Source of all values: a machine-learned model estimating the named method's output, not calculations or measurements. Some random noise has been added.

For the pair binding energy (neutral pair from neutral constituents, positive = bound) for the Li_Ga-Sc_Ga complex in CuAu-I ordered InGaAs2 (P-4m2, atomically ordered alloy), the estimated hybrid DFT (HSE06) value is 0.68 eV.
The value we adopt for the estimated DFT (r2SCAN) dopant segregation energy of a single Pt interstitial where PtIn$_2$ (relaxed from COD 9009697) meets Si(001) (remark: an idealized interface) is -1.74 eV.
Evaluating the binding energy Eb (positive = bound) for neutral defects for O on As's site next to interstitial O in cubic BAs (F-43m) with estimated hybrid DFT (HSE06) gives 3.58 eV.
For a system consisting of Cl on Si's site next to Li on Si's site in diamond cubic Si (Fd-3m), the estimated hybrid DFT (HSE06) binding energy (neutral defects, isolated defects minus complex) is 3.6 eV.
When the TaB/Si(110) heterointerface hosting a single Al atom replacing Si (remark: an idealized interface) is treated with estimated DFT (r2SCAN), the interface segregation energy is -1.4 eV.
Evaluating the binding energy (positive if they attract) (between neutral defects) for the B interstitial paired with a Sb substitutional on Al (B_{i}–Sb_{Al}) in wurtzite AlN with estimated hybrid DFT (HSE06) gives 0.56 eV.
For the WP$_2$/Si(111) heterointerface hosting substitutional Te (remark: an idealized interface), the estimated DFT (r2SCAN) minimum segregation energy (interface minus semiconductor interior, at the most favourable site) is about -1.2 eV.
The estimated hybrid DFT (HSE06) interstitial detachment energy (cost of moving the added interstitial far from the cluster, all species neutral) for a vacancy decorated with four Zn on adjacent substitutional sites in diamond cubic Si (Fd-3m) with an interstitial S atom attached is 4.74 eV.
Estimated hybrid DFT (HSE06) binding energy E_b (energy released on pairing) for neutral defects for a substitutional Cd atom paired with a substitutional S atom in diamond-cubic germanium: about 2.4 eV.
For a nearest-neighbor H_i–Ni_i pair in cassiterite (SnO2), the Eb (neutral defects, isolated defects minus complex) at the estimated hybrid DFT (HSE06) level of theory is 0.4 eV.
If estimated hybrid DFT (HSE06) is used for a nearest-neighbor O_S–Niᵢ pair in zincblende ZnS, the resulting binding energy (positive if they attract) (between neutral defects) is 0.81 eV.
The estimated hybrid DFT (HSE06) data give the binding energy (positive if they attract) (between neutral defects) for Sr(Zn)–Agᵢ in cubic ZnS as 0.64 eV.
[estimated hybrid DFT (HSE06)] The E_bind (energy released on pairing) for neutral pair from neutral constituents for interstitial Pd next to interstitial W in ceria (CeO2) (Fm-3m) is 0.8 eV.
System: the Ti(0001)-on-rhombohedral trifluoride-structured AlF$_3$(10-10) interface carrying Cr at a coverage of 0.38 ML (remark: not checked against measurements); functional: estimated DFT (r2SCAN); relaxed separation work (lower of the values for leaving the impurity on the film or on the substrate): 1.12 J/m².
Density functional theory with estimated hybrid DFT (HSE06) puts the association energy (neutral pair from neutral constituents, positive if bound) for H on N's site next to interstitial Fe in beta-Si3N4 (P63/m) at 4.6 eV.
